Ca3In3Ge8 (space group Immm) by ML-r2SCAN → interband ε2 (2 eV) 25.2
YPd2Ag3 (space group P6/mmm) by ML-r2SCAN → interband ε2 (2 eV) 10.3